Calculated results with some random noise added

With approximate HSE06 hybrid DFT, we obtain for a Be–vacancy defect pair ($\mathrm{Be_{Ga}}$–$\mathrm{Vac_{As}}$) in zinc-blende GaAs a (2+/0) level relative to the valence band maximum of 0.18 eV.
With approximate HSE06 hybrid DFT, we obtain for an As–Mn defect pair ($\mathrm{As_{N}}$–$\mathrm{Mn_{Ga}}$) in wurtzite GaN (No. 186) a binding energy of the complex (energy cost of separating the pair) for neutral defects of 0.81 eV.
Calculations on a Mg–O defect pair ($\mathrm{Mg_{Si}}$–$\mathrm{O_{i}}$) in beta-Si$_3$N$_4$ with approximate HSE06 hybrid DFT (remark: Mg_Si–O_i(+1) can rearrange into a lower defect; Mg_Si–O_i can rearrange into a lower defect) yield a binding energy of the complex (energy cost of separating the pair) for $\mathrm{Mg_{Si}}^{×}$ + $\mathrm{O_{i}}^{•}$ -> ($\mathrm{Mg_{Si}}$–$\mathrm{O_{i}}$)$^{•}$ of 0.99 eV.
Calculations on a Zr–vacancy defect pair ($\mathrm{Zr_{Al}}$–$\mathrm{Vac_{Al}}$) in wurtzite AlN with approximate HSE06 hybrid DFT yield a (-/2-) level relative to the valence band maximum of 2.59 eV.
Calculations on a vacancy of Ge next to a vacancy of O in α-quartz GeO2 (P3121) with approximate HSE06 hybrid DFT (remark: the host may rearrange around v_Ge–v_O(0); v_Ge–v_O(0) may not be converged; v_Ge–v_O can rearrange into a lower defect; v_Ge can rearrange into a lower defect) yield a binding energy of the complex (energy cost of separating the pair) for neutral defects of 4.16 eV.
With approximate r2SCAN meta-GGA, we obtain for Sb hopping between interstitial positions in CdTe (No. 216) (zinc-blende, 1+ charge state) (remark: The search reached its limit of time before it had tried every likely hop, so a lower path is likelier than usual) a migration energy (E$_m$) for three-dimensional transport of 0.81 eV.
Calculations on a Sc–Ta defect pair ($\mathrm{Sc_{Hf}}$–$\mathrm{Ta_{Hf}}$) in baddeleyite-type HfO$_2$ with approximate HSE06 hybrid DFT yield a binding energy of the complex (energy cost of separating the pair) for $\mathrm{Sc_{Hf}}$′ + $\mathrm{Ta_{Hf}}^{×}$ -> ($\mathrm{Sc_{Hf}}$–$\mathrm{Ta_{Hf}}$)′ of -0.25 eV.
Calculations on a Mg–N defect pair ($\mathrm{Mg_{Ti}}$–$\mathrm{N_{O}}$) in anatase (TiO$_2$) with approximate HSE06 hybrid DFT (remark: Mg_Ti–N_O(+5) has rearranged away from the named sites; Mg_Ti–N_O(+5) may not be converged) yield a binding energy of the complex (energy cost of separating the pair) for E$_F$ = E$_v$ + E$_g$/2 of 1.89 eV.
With approximate HSE06 hybrid DFT, we obtain for a Ge–vacancy defect pair ($\mathrm{Ge_{Ga}}$–$\mathrm{Vac_{O}}$) in beta-Ga$_2$O$_3$ a binding energy of the complex (energy cost of separating the pair) for neutral defects of 0.19 eV.
With approximate HSE06 hybrid DFT, we obtain for F on S's site next to Re on Mo's site in 2H-MoS2 (P63/mmc) (remark: the donor level of Re_Mo is probably too deep) a binding energy of the complex (energy cost of separating the pair) for $\mathrm{F_{S}}^{×}$ + $\mathrm{Re_{Mo}}^{×}$ -> ($\mathrm{F_{S}}$–$\mathrm{Re_{Mo}}$)$^{×}$ of 0.61 eV.
With approximate HSE06 hybrid DFT, we obtain for a H–H defect pair ($\mathrm{H_{i}}$–$\mathrm{H_{i}}$) in cuprite Cu$_2$O a binding energy of the complex (energy cost of separating the pair) for p-type limit, E$_F$ = E$_v$ of -0.36 eV.
Calculations on a La–Sr defect pair ($\mathrm{La_{Zr}}$–$\mathrm{Sr_{Hf}}$) in ordered Hf$_{0.5}$Zr$_{0.5}$O$_2$ (No. 7) (an ordered alloy) with approximate HSE06 hybrid DFT (remark: the host may rearrange around La_Zr–Sr_Hf(+1); the host may rearrange around Sr_Hf(+1)) yield a binding energy of the complex (energy cost of separating the pair) for $\mathrm{La_{Zr}}^{×}$ + $\mathrm{Sr_{Hf}}^{•}$ -> ($\mathrm{La_{Zr}}$–$\mathrm{Sr_{Hf}}$)$^{•}$ of 0.2 eV.
With approximate HSE06 hybrid DFT, we obtain for a S–Cu defect pair ($\mathrm{S_{O}}$–$\mathrm{Cu_{i}}$) in low quartz (SiO$_2$) (remark: the host may rearrange around S_O–Cu_i(-1)) a (+/-) level relative to the valence band maximum of 6.61 eV.
With approximate r2SCAN meta-GGA, we obtain for diffusion of the $\mathrm{Ge_{B}}$-$\mathrm{Vac_{B}}$ complex in BAs (No. 216) (zinc-blende, 2- charge state) a migration energy (E$_m$) for three-dimensional transport of 4.18 eV.
With approximate HSE06 hybrid DFT, we obtain for Ag on Zn's site next to Na on Zn's site in zinc-blende ZnS (F-43m) a binding energy of the complex (energy cost of separating the pair) for $\mathrm{Ag_{Zn}}^{•}$ + $\mathrm{Na_{Zn}}$′ -> ($\mathrm{Ag_{Zn}}$–$\mathrm{Na_{Zn}}$)$^{×}$ of 1.14 eV.
With approximate HSE06 hybrid DFT, we obtain for an O–H defect pair ($\mathrm{O_{C}}$–$\mathrm{H_{i}}$) in 3C-SiC (No. 216) a binding energy of the complex (energy cost of separating the pair) for $\mathrm{O_{C}}^{••}$ + $\mathrm{H_{i}}^{•}$ -> ($\mathrm{O_{C}}$–$\mathrm{H_{i}}$)$^{•••}$ of -0.57 eV.
With approximate HSE06 hybrid DFT, we obtain for a Ge–Li defect pair ($\mathrm{Ge_{Si}}$–$\mathrm{Li_{i}}$) in diamond cubic Si (No. 227) a binding energy of the complex (energy cost of separating the pair) for $\mathrm{Ge_{Si}}^{×}$ + $\mathrm{Li_{i}}^{•}$ -> ($\mathrm{Ge_{Si}}$–$\mathrm{Li_{i}}$)$^{•}$ of 0.16 eV.
With approximate HSE06 hybrid DFT, we obtain for Cl on O's site next to Ga on Zr's site in monoclinic ZrO2 (P21/c) a binding energy of the complex (energy cost of separating the pair) for $\mathrm{Cl_{O}}^{•}$ + $\mathrm{Ga_{Zr}}$′ -> ($\mathrm{Cl_{O}}$–$\mathrm{Ga_{Zr}}$)$^{×}$ of 1.14 eV.
With approximate HSE06 hybrid DFT, we obtain for a C-for-N substitution ($\mathrm{C_{N}}$) in sinoite (Si$_2$N$_2$O) a (0/-) level relative to the valence band maximum of 2.29 eV.
Calculations on an Al–O defect pair ($\mathrm{Al_{C}}$–$\mathrm{O_{C}}$) in diamond (C) with approximate HSE06 hybrid DFT yield a (0/-) level relative to the valence band maximum of 3.2 eV.
With approximate HSE06 hybrid DFT, we obtain for an In–vacancy defect pair ($\mathrm{In_{Zn}}$–$\mathrm{Vac_{Se}}$) in zinc-blende ZnSe (No. 216) a binding energy of the complex (energy cost of separating the pair) for neutral defects of 0.77 eV.
With approximate HSE06 hybrid DFT, we obtain for a Cl–Li defect pair ($\mathrm{Cl_{O}}$–$\mathrm{Li_{Zn}}$) in B4 ZnO (remark: Li_Zn probably holds its hole too weakly here) a binding energy of the complex (energy cost of separating the pair) for $\mathrm{Cl_{O}}^{•}$ + $\mathrm{Li_{Zn}}$′ -> ($\mathrm{Cl_{O}}$–$\mathrm{Li_{Zn}}$)$^{×}$ of 1.28 eV.
Calculations on a Ge–Zr defect pair ($\mathrm{Ge_{La}}$–$\mathrm{Zr_{La}}$) in A-type La$_2$O$_3$ with approximate HSE06 hybrid DFT (remark: Ge_La–Zr_La(0) has rearranged away from the named sites; the host may rearrange around Ge_La–Zr_La(0)) yield a (0/2-) level relative to the valence band maximum of 4.52 eV.
With approximate HSE06 hybrid DFT, we obtain for a La–P defect pair ($\mathrm{La_{Zr}}$–$\mathrm{P_{Si}}$) in ZrSiO$_4$ (No. 141) a binding energy of the complex (energy cost of separating the pair) for $\mathrm{La_{Zr}}$′ + $\mathrm{P_{Si}}$′ -> ($\mathrm{La_{Zr}}$–$\mathrm{P_{Si}}$)′′ of 0.17 eV.
Calculations on a vacancy–F defect pair ($\mathrm{Vac_{Ge}}$–$\mathrm{F_{i}}$) in α-Ge with approximate HSE06 hybrid DFT yield a (2-/3-) level relative to the valence band maximum of 0.75 eV.
With approximate HSE06 hybrid DFT, we obtain for a Ca–vacancy defect pair ($\mathrm{Ca_{La}}$–$\mathrm{Vac_{Al}}$) in rhombohedral LaAlO$_3$ (remark: the host may rearrange around Ca_La–v_Al(+1); a lower state of Ca_La–v_Al(+1) may be missing; the host may rearrange around Ca_La–v_Al(0)) a (+/0) level relative to the valence band maximum of 0.89 eV.
With approximate HSE06 hybrid DFT, we obtain for a C–C defect pair ($\mathrm{C_{Al}}$–$\mathrm{C_{O}}$) in corundum (Al$_2$O$_3$) (remark: a level of C_Al–C_O may be missing) a binding energy of the complex (energy cost of separating the pair) for $\mathrm{C_{Al}}$′ + $\mathrm{C_{O}}$′′ -> ($\mathrm{C_{Al}}$–$\mathrm{C_{O}}$)′′′ of 4.48 eV.
Calculations on As on Si's site next to a vacancy of Si in zinc-blende SiGe (F-43m) (an ordered alloy) with approximate HSE06 hybrid DFT (remark: As_Si–v_Si(0) can rearrange into a lower defect) yield a binding energy of the complex (energy cost of separating the pair) for $\mathrm{As_{Si}}^{•}$ + $\mathrm{Vac_{Si}}$′ -> ($\mathrm{As_{Si}}$–$\mathrm{Vac_{Si}}$)$^{×}$ of 0.78 eV.
With approximate HSE06 hybrid DFT, we obtain for a Mo–vacancy defect pair ($\mathrm{Mo_{W}}$–$\mathrm{Vac_{W}}$) in 2H-WSe$_2$ a binding energy of the complex (energy cost of separating the pair) for $\mathrm{Mo_{W}}^{×}$ + $\mathrm{Vac_{W}}$′ -> ($\mathrm{Mo_{W}}$–$\mathrm{Vac_{W}}$)′ of 0.11 eV.
With approximate HSE06 hybrid DFT, we obtain for a Ge–O defect pair ($\mathrm{Ge_{Y}}$–$\mathrm{O_{i}}$) in cubic Y$_2$O$_3$ a binding energy of the complex (energy cost of separating the pair) for $\mathrm{Ge_{Y}}^{•}$ + $\mathrm{O_{i}}^{•}$ -> ($\mathrm{Ge_{Y}}$–$\mathrm{O_{i}}$)$^{••}$ of 0.35 eV.
With approximate HSE06 hybrid DFT, we obtain for a N–P defect pair ($\mathrm{N_{O}}$–$\mathrm{P_{Si}}$) in hafnon (HfSiO$_4$) a binding energy of the complex (energy cost of separating the pair) for $\mathrm{N_{O}}^{•}$ + $\mathrm{P_{Si}}^{•}$ -> ($\mathrm{N_{O}}$–$\mathrm{P_{Si}}$)$^{••}$ of 0.13 eV.
With approximate HSE06 hybrid DFT, we obtain for a B–B defect pair ($\mathrm{B_{N}}$–$\mathrm{B_{N}}$) in h-BN (No. 194) a binding energy of the complex (energy cost of separating the pair) for $\mathrm{B_{N}}$′ + $\mathrm{B_{N}}^{×}$ -> ($\mathrm{B_{N}}$–$\mathrm{B_{N}}$)′ of 3.04 eV.